Surrogate-model predictions

At the surrogate r2SCAN+rVV10 level, a film of Ba₂SnO₄(001) on RuAl₂(001) shows a work of separation of 0.88 J/m².
According to surrogate r2SCAN+rVV10, P63/mmc Mg(0001) on F-43m LuNiSb(110) (remark: this method failed a lab check: work of separation) has a work of separation of 1.48 J/m².
According to surrogate r2SCAN+rVV10, a film of HoTe(100) on NiSi(111) has a work of separation of 2.01 J/m².
At the surrogate r2SCAN+rVV10 level, a film of V₅Si₃(101) on K₂Se(111) (remark: this method failed a lab check: work of separation) shows a work of separation of 0.89 J/m².
At the surrogate r2SCAN+rVV10 level, Rh(001) on InTaO4(010) (wolframite structure) (remark: this method failed a lab check: a work of adhesion's change between two substrates) shows a work of separation of 1.8 J/m².
According to surrogate r2SCAN+rVV10, P63/mmc Pm(0001) on R-3m KPrS2(10-14) (remark: this method failed a lab check: work of separation) has a work of separation of 1.16 J/m².
At the surrogate r2SCAN+rVV10 level, I4/m Ba2CaWO6(110) on P4/nmm BaZrN2(001) shows a work of separation of 2.35 J/m².
At the surrogate r2SCAN+rVV10 level, a film of β-MoTe₂(001) on NbAu₂(101̄0) shows a work of separation of 1.76 J/m².
According to surrogate r2SCAN+rVV10, a film of TiSe(101̄0) on TiRe(110) has a work of separation of 3.07 J/m².
According to surrogate r2SCAN+rVV10, P6/mmm YB2(10-10) on Fd-3m LaPt2(110) has a work of separation of 3.6 J/m².
At the surrogate r2SCAN+rVV10 level, a film of Na(110) on SrGa₄(112) shows a work of separation of 0.86 J/m².
According to surrogate r2SCAN+rVV10, Pb(111) on a GaPO₄(011̄2) substrate (remark: this method failed a lab check: a work of adhesion's change between two substrates) has a work of separation of 0.31 J/m².
According to surrogate r2SCAN+rVV10, a film of CoSi₂(111) on Sr(101̄1) has a work of separation of 2.23 J/m².
According to surrogate r2SCAN+rVV10, a film of FeB(001) on CsO(010) (remark: this method failed a lab check: work of separation) has a work of separation of 0.48 J/m².
At the surrogate r2SCAN+rVV10 level, Pm-3m TmIn3(100) on P-3m1 Ti2O(01-11) shows a work of separation of 2.32 J/m².
According to surrogate r2SCAN+rVV10, Fd-3m LiGa(100) on Fmmm Cs2P3(001) (remark: this method failed a lab check: work of separation) has a work of separation of 0.28 J/m².